Estimated by a model fitted to DFT

ML-estimated r2SCAN+rVV10 run on kesterite-type CZTS(001) on tetragonal barium tritelluride (001) finished: work of separation W_sep = 0.49 J/m2
ML-estimated r2SCAN+rVV10 run on trigonal lanthanum oxysulfide (0001) on cubic strontium fluoride (111) finished: work of separation W_sep = 1.31 J/m2
ML-estimated r2SCAN+rVV10 run on cubic YPd₃(111) on hexagonal molybdenum monocarbide (112̄0) finished: work of separation W_sep = 3.77 J/m2
ML-estimated r2SCAN+rVV10 run on B1 holmium nitride (100) on trigonal magnesium bromide (0001) finished: work of separation W_sep = 0.27 J/m2
ML-estimated r2SCAN+rVV10 run on tantalum nitride (112̄0) [P6̄m2] on titanium dioxide (110) [P4₂/mnm] (remark: this method failed a lab check: work of separation) finished: work of separation W_sep = 2.32 J/m2
ML-estimated r2SCAN+rVV10 run on hexagonal close-packed osmium(101̄1) on rhombohedral Zr₃O(0001) finished: work of separation W_sep = 5.91 J/m2
ML-estimated r2SCAN+rVV10 run on P63/mmc Mg(10-11) on Pm-3m NbO(100) finished: work of separation W_sep = 2.14 J/m2
ML-estimated r2SCAN+rVV10 run on tetragonal magnesium silicon arsenide (001) on tetragonal lead titanate (210) finished: work of separation W_sep = 1.31 J/m2
ML-estimated r2SCAN+rVV10 run on hexagonal Ru₂B₃(101̄1) on face-centered cubic aluminum(100) finished: work of separation W_sep = 3.39 J/m2
ML-estimated r2SCAN+rVV10 run on hexagonal YCu₅(0001) on cubic indium arsenide (110) (remark: this method failed a lab check: work of separation) finished: work of separation W_sep = 1.78 J/m2
ML-estimated r2SCAN+rVV10 run on rhombohedral arsenic(0001) on orthorhombic aluminum titanate (011) (remark: this method failed a lab check: work of separation) finished: work of separation W_sep = 0.33 J/m2
ML-estimated r2SCAN+rVV10 run on monoclinic Ir₄Si₅(100) on cubic zirconia(111) (remark: this method failed a lab check: work of separation) finished: work of separation W_sep = 1.56 J/m2
ML-estimated r2SCAN+rVV10 run on tetragonal Ta₂Se(001) on trigonal silica(011̄1) (remark: this method failed a lab check: work of separation) finished: work of separation W_sep = 0.55 J/m2
ML-estimated r2SCAN+rVV10 run on cubic lanthanum antimonide (100) on tetragonal Pt₃Ge(112) finished: work of separation W_sep = 2.1 J/m2
ML-estimated r2SCAN+rVV10 run on hexagonal Nb₃Se₄(101̄0) on trigonal samarium oxysulfide (0001) (remark: this method failed a lab check: work of separation) finished: work of separation W_sep = 1.18 J/m2
ML-estimated r2SCAN+rVV10 run on tetragonal titanium aluminide (101) on CaCu5-type YCo₅(101̄0) finished: work of separation W_sep = 4.67 J/m2
ML-estimated r2SCAN+rVV10 run on cubic lanthanum monotelluride (100) on chalcopyrite-type zinc tin antimonide (100) (remark: this method failed a lab check: work of separation) finished: work of separation W_sep = 0.79 J/m2
ML-estimated r2SCAN+rVV10 run on full-Heusler Co₂FeGa(100) on NaCl-type sodium iodide (100) (remark: this method failed a lab check: work of separation) finished: work of separation W_sep = 0.65 J/m2
ML-estimated r2SCAN+rVV10 run on rhombohedral uranyl fluoride (0001) on cubic indium phosphide (111)B finished: work of separation W_sep = 0.26 J/m2
ML-estimated r2SCAN+rVV10 run on WC-type zirconium monotelluride (101̄0) on hexagonal gallium nitride (112̄0) (remark: this method failed a lab check: work of separation) finished: work of separation W_sep = 0.79 J/m2
ML-estimated r2SCAN+rVV10 run on Pm-3m LaB6(111) on Pm-3m BaSnO3(100) (remark: this method failed a lab check: work of separation) finished: work of separation W_sep = 1.74 J/m2
ML-estimated r2SCAN+rVV10 run on Im-3m W(100) on Fm-3m LaBi(100) finished: work of separation W_sep = 2.25 J/m2
ML-estimated r2SCAN+rVV10 run on hexagonal PtSb(101̄0) on hexagonal YCu₅(101̄0) finished: work of separation W_sep = 2.34 J/m2
ML-estimated r2SCAN+rVV10 run on Fm-3m YSb(100) on P42/mnm MnF2(100) (remark: this method failed a lab check: work of separation) finished: work of separation W_sep = 0.97 J/m2
ML-estimated r2SCAN+rVV10 run on Cmce Bi2TeO6(010) on I-42m Ag2ZnSnS4(001) finished: work of separation W_sep = 0.64 J/m2
ML-estimated r2SCAN+rVV10 run on face-centered cubic palladium(111) on rhombohedral RbLaS₂(101̄4) (remark: this method failed a lab check: work of separation) finished: work of separation W_sep = 1.42 J/m2
ML-estimated r2SCAN+rVV10 run on F-43m CdTe(110) on P-4m2 InGaP2(112) [zincblende (110)] finished: work of separation W_sep = 0.52 J/m2
ML-estimated r2SCAN+rVV10 run on orthorhombic Nb₃B₄(001) on trigonal samarium oxysulfide (011̄1) (remark: this method failed a lab check: work of separation) finished: work of separation W_sep = 2.14 J/m2
ML-estimated r2SCAN+rVV10 run on cobalt(0001) bonded to titanium disilicide (001) (C54 structure) (remark: this method has passed no lab check, and failed one on pairs that react) finished: work of separation W_sep = 4.36 J/m2
ML-estimated r2SCAN+rVV10 run on rhombohedral boron subarsenide (101̄1) on rhombohedral calcium cyanamide (011̄2) finished: work of separation W_sep = 1.15 J/m2
ML-estimated r2SCAN+rVV10 run on hexagonal YCu₅(112̄1) on orthorhombic BaPd(010) finished: work of separation W_sep = 1.71 J/m2
ML-estimated r2SCAN+rVV10 run on Fm-3m Co2MnGe(111) on P-3m1 La2O3(01-11) (remark: this method failed a lab check: work of separation) finished: work of separation W_sep = 1.74 J/m2